Values estimated by a neural network for materials that may not exist.

ML-r2SCAN with HSE06 band edges predicts that diamond (111) covered by IrGa (remark: this method failed a lab check) has a p-type SBH of 0.91 eV.
ML-r2SCAN with HSE06 band edges gives AuSb2 on AlGaN2(000-1) (remark: this method failed a lab check) a p-type SBH of 1.63 eV.
ML-r2SCAN with HSE06 band edges gives AlGaN$_{2}$ (000-1) covered by CoSi$_{2}$ (remark: this method failed a lab check) a p-type SBH of 3.07 eV.
ML-r2SCAN with HSE06 band edges predicts that GaSb (110) covered by MgAu (remark: this method failed a lab check) has a p-type SBH of 0.17 eV.
ML-r2SCAN with HSE06 band edges gives Ge (001) covered by YRh (remark: this method failed a lab check) a p-type SBH of 0.34 eV.
ML-r2SCAN with HSE06 band edges gives F-terminated diamond (111) covered by HfGa$_{3}$ (remark: this method failed a lab check) a p-type SBH of 4.61 eV.
ML-r2SCAN with HSE06 band edges gives Mo2S3 on AlGaN2(000-1) (remark: this method failed a lab check) a p-type SBH of 1.35 eV.
ML-r2SCAN with HSE06 band edges predicts that diamond (001) covered by Yb$_{3}$Si$_{5}$ (remark: this method failed a lab check) has a p-type SBH of 0.98 eV.
ML-r2SCAN with HSE06 band edges gives β-Ga$_{2}$O$_{3}$ (100) covered by Mo$_{2}$S$_{3}$ (remark: this method failed a lab check) a p-type SBH of 3.30 eV.
ML-r2SCAN with HSE06 band edges gives GaN (10-10) covered by Nb$_{3}$Rh (remark: this method failed a lab check) a p-type SBH of 2.34 eV.
ML-r2SCAN with HSE06 band edges predicts that Ge (111) covered by YTe (remark: this method failed a lab check) has a p-type SBH of 0.10 eV.
ML-r2SCAN with HSE06 band edges predicts that InGaAs$_{2}$ (001) covered by Ta$_{2}$AlC (remark: this method failed a lab check) has a p-type SBH of 0.73 eV.
ML-r2SCAN with HSE06 band edges gives InGaP$_{2}$ (001) covered by RhSb (remark: this method failed a lab check) a p-type SBH of 0.78 eV.
ML-r2SCAN with HSE06 band edges predicts that ScB12 on Si(001), with segregated As (remark: this method failed a lab check) has a p-type SBH of 0.88 eV.
ML-r2SCAN with HSE06 band edges gives LaIr5 on diamond(110) (remark: this method failed a lab check) a p-type SBH of 1.18 eV.
ML-r2SCAN with HSE06 band edges gives ZnO (0001) covered by ZrIr$_{3}$ (remark: this method failed a lab check) a p-type SBH of 3.03 eV.
ML-r2SCAN with HSE06 band edges gives c-BN (001) covered by Mo$_{3}$Si (remark: this method failed a lab check) a p-type SBH of 2.53 eV.
ML-r2SCAN with HSE06 band edges predicts that SiGe (001) covered by CoAl (remark: this method failed a lab check) has a p-type SBH of 0.38 eV.
ML-r2SCAN with HSE06 band edges gives AlN (10-10) covered by RhBi$_{2}$ (remark: this method failed a lab check) a p-type SBH of 2.69 eV.
ML-r2SCAN with HSE06 band edges gives InP (001) covered by ZrCu$_{5}$ (remark: this method failed a lab check) a p-type SBH of 1.12 eV.
ML-r2SCAN with HSE06 band edges gives diamond (110) covered by Nb$_{3}$Ga (remark: this method failed a lab check) a p-type SBH of 1.04 eV.
ML-r2SCAN with HSE06 band edges predicts that 6H-SiC (0001) covered by Au$_{3}$Cu (remark: this method failed a lab check) has a p-type SBH of 1.54 eV.
ML-r2SCAN with HSE06 band edges predicts that GaN (10-10) covered by PtSi (remark: this method failed a lab check) has a p-type SBH of 2.32 eV.
ML-r2SCAN with HSE06 band edges predicts that Pt3Sn on Si(110) (remark: this method failed a lab check) has a p-type SBH of 0.45 eV.